Neural-network predictions for real and hypothetical materials (not simulated directly):

interface of AlGaAs (Al content 6.25%) with AlGaAs (Al content 43.75%) on a (001) GaSb substrate | ML-HSE06 with spin–orbit coupling (remark: this method failed a lab check) | conduction-band offset (Al0.4375Ga0.5625As minus Al0.0625Ga0.9375As) 0.4 eV
triclinic Y2SiO4S in P-1 | ML-hybrid DFT (HSE06) | optical permittivity ε_opt 4.0
a-Ti0.58Al0.42O1.79 | ML-r²SCAN+rVV10 (remark: a learned potential made the glass) | tensile modulus 140 GPa
divanadium carbide/diamond(111) Schottky contact | ML-r²SCAN with HSE06 band edges (remark: this method failed a lab check) | n-type Schottky barrier 4.1 eV